Estimated by a model fitted to DFT

formula; theory; remark; W_sep [J/m²]
film of trigonal NiTe2(0001) on cubic LuPd(110); ML-estimated r2SCAN+rVV10; -; 2
film of orthorhombic BiNbO4(100) on orthorhombic ScAlN2(100) [wurtzite (11-20)]; ML-estimated r2SCAN+rVV10; -; 2.5
film of trigonal AlAsO4(01-12) on trigonal CdAs2O6(10-10); ML-estimated r2SCAN+rVV10; -; 1.2
film of cubic YZn(100) on orthorhombic Ru2Si(001); ML-estimated r2SCAN+rVV10; -; 3.8
film of hexagonal Sr(10-10) on cubic RhSi(110); ML-estimated r2SCAN+rVV10; -; 2.2
I4/mcm Ta2Ni(110) on R-3 MgTiO3(0001); ML-estimated r2SCAN+rVV10; this method failed a lab check: work of separation; 2.9
film of tetragonal Ta2Ni(211) on monoclinic Pt3Si(11-1); ML-estimated r2SCAN+rVV10; -; 4.8
orthorhombic perovskite-structured NaTaO3(001)/Hf(0001) interface; ML-estimated r2SCAN+rVV10; this method failed a lab check: a work of adhesion's change between two substrates; 2.4